# Estimates from a network trained on simulations for possibly hypothetical materials (not simulated directly)

Q: What does ML-r²SCAN give for triclinic TiSnGePtS4O4 in P-1?
A: The average electron effective mass is 1.1 mₑ.

Q: What does ML-r²SCAN give for orthorhombic Mg2ZnAs2 in Pmma?
A: The average electron effective mass is 0.24 mₑ.

Q: What does ML-r2SCAN+U give for orthorhombic NaMnO(PO4)·2H2O in Cmce?
A: The average electron effective mass is 5 mₑ.

Q: What does ML-r²SCAN give for tetragonal Li2AgSiO4 in P4_2/m?
A: The average electron effective mass is 11 mₑ.

Task: estimate the ML-r²SCAN result for Ca2YTaN4 in Pmn21.
Answer: average electron effective mass 0.9 mₑ

Q: What does ML-r2SCAN+U+rVV10 give for Li5Ni2Fe5O12 in Cm?
A: The average electron effective mass is 5 mₑ.

Q: What does ML-r2SCAN+rVV10 give for orthorhombic AgAsSe3 in Pca2_1?
A: The average electron effective mass is 0.8 mₑ.

Q: What does ML-r2SCAN+rVV10 give for monoclinic Ba4SrAcAlS8 in P2_1/c?
A: The average electron effective mass is 0.7 mₑ.

Task: estimate the ML-r2SCAN+rVV10 result for monoclinic C6H18I2N2 in P2_1/c.
Answer: average electron effective mass 1.2 mₑ

Task: estimate the ML-r2SCAN+rVV10 result for triclinic C22H16As2O8 in P-1.
Answer: average electron effective mass 5 mₑ

Q: What does ML-r²SCAN give for trigonal Rb2Co2PtTe6 in P-31m?
A: The average electron effective mass is 0.8 mₑ.

Q: What does ML-r²SCAN give for monoclinic Sr4ON2 in C2/m?
A: The average electron effective mass is 0.3 mₑ.

Task: estimate the ML-r²SCAN result for monoclinic ordered Cs3.5K3.5CdPdF11 in P2_1.
Answer: average electron effective mass 28 mₑ

Q: What does ML-r²SCAN give for monoclinic Ag2PS3 in P2_1/c?
A: The average electron effective mass is 0.8 mₑ.

Q: What does ML-r2SCAN+U give for triclinic Li4MnO4 in P-1?
A: The average electron effective mass is 6 mₑ.

Task: estimate the ML-r2SCAN+rVV10 result for monoclinic ordered Mg2.5Zn0.5SiSbNF10 in Cm.
Answer: average electron effective mass 2.1 mₑ

Task: estimate the ML-r2SCAN+rVV10 result for monoclinic KCrNi2SeS6 in C2.
Answer: average electron effective mass 1.5 mₑ

Q: What does ML-r²SCAN give for trigonal Ba3CdAs2O9 in P-3m1?
A: The average electron effective mass is 0.20 mₑ.

Q: What does ML-r2SCAN+rVV10 give for KTlCu2Br4 in I222?
A: The average electron effective mass is 1.1 mₑ.

Task: estimate the ML-r2SCAN+U result for tetragonal Ba2La3LuW2O13 in I4.
Answer: average electron effective mass 2.6 mₑ

Q: What does ML-r2SCAN+rVV10 give for Rb2Mg4Te3Se5 in P63/mmc?
A: The average electron effective mass is 0.3 mₑ.

Task: estimate the ML-r²SCAN result for rhombohedral Ca3Zr3WN8 in R-3m.
Answer: average electron effective mass 0.4 mₑ

Task: estimate the ML-HSE06 with spin-orbit coupling where it matters, over all directions result for monoclinic FrZnGaS3 in Cm.
Answer: average electron effective mass 0.27 mₑ

Task: estimate the ML-r²SCAN result for Na3Ga2RhO6 in C2/m.
Answer: average electron effective mass 1.8 mₑ